Neural-network predictions for known or invented materials (not simulated directly)

## Hf8AgPd7 (P-31m)
ML-DFT-r2SCAN results
elastic constant (C44): 35.1 GPa

## Ni6H6Li2O6 (P-1)
ML-r2SCAN+rVV10 results
elastic constant (C44): 43.5 GPa

## Ni2VPb (Pmm2)
ML-DFT-r2SCAN results
elastic constant (C44): 27.1 GPa

## Sr3GeS4 (P4/mmm)
ML-r2SCAN+rVV10 results
elastic constant (C44): 18.8 GPa

## BaCuSi3 (I4mm)
ML-DFT-r2SCAN results
elastic constant (C44): 66.6 GPa

## Ru2SnSc (Pmmn)
ML-DFT-r2SCAN results
elastic constant (C44): 81.9 GPa

## Ni3Ir2B2 (C2/m)
ML-DFT-r2SCAN results
elastic constant (C44): 108.7 GPa

## Ac5Nb5Te3W2O30 (P-42m)
ML-DFT-r2SCAN results
elastic constant (C44): 38.8 GPa

## SnGe2S6 (Pc)
ML-r2SCAN+rVV10 results
elastic constant (C44): 12.2 GPa

## Y5Mg4Pt (P4/mmm)
ML-DFT-r2SCAN results
elastic constant (C44): 41.7 GPa

## PdPt2Te2 (P-1)
ML-DFT-r2SCAN results
elastic constant (C44): 39.0 GPa

## ReNi3SbPt5 (Cmme)
ML-DFT-r2SCAN results
elastic constant (C44): 73.0 GPa

## Sc3Co4Zn (R-3m)
ML-DFT-r2SCAN results
elastic constant (C44): 54.2 GPa

## BiLa3S4 (Cmmm)
ML-DFT-r2SCAN results
elastic constant (C44): 19.1 GPa

## La6IrZn5 (Cmmm)
ML-DFT-r2SCAN results
elastic constant (C44): 26.5 GPa

## Si8Ni6Mo5Pt3 (P4/mmm)
ML-DFT-r2SCAN results
elastic constant (C44): 102.3 GPa

## ordered Zn0.75Cd0.25 (P63/mmc)
ML-DFT-r2SCAN results
elastic constant (C44): 19.8 GPa

## Sc4IrPt3 (Pmmm)
ML-DFT-r2SCAN results
elastic constant (C44): 58.3 GPa

## Mg2Ti2SbN (I4mm)
ML-DFT-r2SCAN results
elastic constant (C44): 60.6 GPa

## Mg3Y4Ga (I4/mmm)
ML-DFT-r2SCAN results
elastic constant (C44): 49.4 GPa

## Ca2Mn3IrAu4 (Pmm2)
ML-DFT-r2SCAN results
elastic constant (C44): 35.4 GPa

## Ca3MoO6 (C2/m)
ML-DFT-r2SCAN results
elastic constant (C44): 60.4 GPa

## Cs2AlVFeO5 (Imma)
ML-DFT-r2SCAN results
elastic constant (C44): 22.5 GPa

## MnAsSe3 (C2/m)
ML-r2SCAN+rVV10 results
elastic constant (C44): 9.6 GPa